Every entry in this file is a machine-learned estimate of what the listed functional would return, not a calculated or measured result. Some random noise has been added.

This section concerns Re on Zr's site next to interstitial Fe in ZrSiO4 (I41/amd), whose complex binding energy (isolated defects minus complex) for neutral pair from neutral constituents in surrogate HSE06 hybrid DFT is 5.6 eV.
Density functional theory with surrogate HSE06 hybrid DFT puts the pairing energy for neutral pair from neutral constituents (energy released on pairing) for Ni on Al's site next to interstitial Li in wurtzite AlN (P63mc) at 1.7 eV.
The surrogate HSE06 hybrid DFT data give the pairing energy (neutral pair from neutral constituents, positive if bound) for the complex formed by substitutional palladium on the indium site and substitutional zinc on the indium site in cubic In2O3 as 0.8 eV.
For a nitrogen atom occupying an oxygen lattice site next to a tin atom occupying an aluminum lattice site in θ-Al2O3 (C2/m), we find the surrogate HSE06 hybrid DFT binding energy Eb (neutral pair from neutral constituents, positive means attraction) to be 4.6 eV.
The predicted binding energy E$_b$ (neutral pair from neutral constituents, positive if bound) for nitrogen-site silicon paired with interstitial vanadium in c-BN, using surrogate HSE06 hybrid DFT, is about 4.80 eV.
Question: For a complex of a substitutional sodium impurity at the tin site and the sodium interstitial (Na_Sn–Naᵢ) in cassiterite (tin(IV) oxide), what is the pairing energy for neutral defects (isolated defects minus complex) in surrogate HSE06 hybrid DFT? Answer: about 3.8 eV.
